Estimates, from a fitted model

It is known that Ca₆FeC₂N₇ has an ML-estimated band gap of 2.08 eV.

Quick answer: Ni3Sn2S1.07Se0.93 (space group R-3m) has a room-temperature ML-estimated a lattice parameter of 4.281 Å.

What's the ML-estimated Debye temperature of the yttrium tantalum carbide Y₂Ta₃C? It's 313 K.

In addition, the ML-estimated bulk modulus K of Li4ZrSi2 [R-3m] is 54 gigapascals.

Pd₂NCl's ML-estimated band gap is 1.09 electronvolts.

- MgHg2Te3 [Cmc21]: ML-estimated thermal conductivity ~ 1.63 W/(m K)

Re: ML-estimated high-frequency dielectric constant of the rubidium yttrium selenide RbYSe₂
It's 4.8.

the copper cobalt tin sulfide CuCo₁.₀₂Sn₀.₉₈S₄ (Fd3̄m, cubic) displays an ML-estimated cell parameter a of 8.83 Å.

Hint: DyPCr₄ has an ML-estimated C13 of 55 GPa.

Note that the room-temperature ML-estimated band-gap energy of Tl₃Cu₃Ta₁.₅Mo₀.₅S₈ is 1.80 eV.

Recall: the ML-estimated band gap E_g of Li3Nb9(TeO8)4 is 3.21 eV.

Keep in mind that the ML-estimated lattice constant c of As₂Ir₂Na (I4/mmm, tetragonal) is 11.06 ångströms.

Subject: intermetallic NbFeTiV (Im3̄m, cubic) ML-estimated Debye temperature
Hi, the value is 387 kelvins.

The ML-estimated lattice component of the thermal conductivity of the osmium germanide OsGe₃ (P4₂/mnm, tetragonal) is on the order of 3.24 W/mK.

In what follows, the ML-estimated bulk modulus B of Zr0.25Ti5.75AlSiC4 is taken as 154 GPa.

The ML-estimated thermal conductivity k of the iron telluride FeTe₄ is 1.2 W m⁻¹ K⁻¹ (room temperature).